Estimates for ideal, clean interfaces

* MoSi2-type OsAl<sub>2</sub>(110)/orthorhombic La<sub>4</sub>O<sub>4</sub>Se<sub>3</sub>(100) stack: estimated r²SCAN+rVV10 work of separation 1 J m-2
* cubic TiN(100)/cubic TiCoSb(110) stack: estimated r²SCAN+rVV10 (remark: this method failed a lab check: work of separation) work of separation 1.65 J m-2